Estimates from a network trained on simulations for materials that may not exist (not first-principles results).

Q: What does ML-r2SCAN give for HfCrSb in F-43m (remark: without LO-TO splitting)?
A: The highest Γ-point phonon frequency is 234 cm-1.

Task: estimate the ML model of a dielectric-dependent hybrid with spin–orbit coupling result for the YScO3/YScxIn1−xO3 (x = 0.25) heterojunction, pseudomorphic on BiScO3(001) (remark: this method failed a lab check).
Answer: conduction band step from YScO3 to YSc0.25In0.75O3 -1.08 eV

Q: What does ML-r2SCAN+rVV10 give for a Co(0001) coating on NbB(111) (remark: this method failed a lab check)?
A: The work of separation W_sep is 4.47 J/m^2.

Task: estimate the ML-r2SCAN+rVV10 with HSE06 band edges result for Ia-3 Dy2O3(110) on R-3m BaSiF6(11-20) (remark: 4f levels left out).
Answer: valence band step from BaSiF6 to Dy2O3 3.62 eV

Task: estimate the ML-PBEsol result for trigonal Mg28Dy16Si3Ge21 in P-3m1.
Answer: bulk modulus 66 GPa

Q: What does ML-r2SCAN+rVV10 give for amorphous Si0.72B0.19Al0.09O1.86 (remark: a learned potential made the glass)?
A: The elastic modulus is 58 GPa.

Task: estimate the ML-r2SCAN with HSE06 band edges result for a Zr5Pb3/α-Ga2O3(0001) Schottky junction (remark: this method failed a lab check).
Answer: electron injection barrier 0.01 eV

Q: What does ML-r2SCAN+rVV10 give for a CuAu(101) coating on SrO-terminated SrTiO3(001) (remark: this method failed a lab check)?
A: The work of separation W_sep is 0.82 J/m^2.

Q: What does ML-r2SCAN give for tetragonal Mo2NaSrO6 in P4/mmm?
A: The bulk modulus is 201 GPa.

Task: estimate the ML-r2SCAN result for the interchange of one Nb atom and one In atom in triclinic In2Nb13 in P-1 (charge: 0).
Answer: antisite pair formation energy (nearby sites) 0.14 eV

Task: estimate the ML-r2SCAN result for monoclinic Co4VTiSc4 in C2/c.
Answer: modulus of rigidity 43.9 GPa

Q: What does ML-r2SCAN give for a (121) slab of monoclinic KAs7P8Pt3 in P2_1?
A: The surface formation energy is 0.68 J/m^2.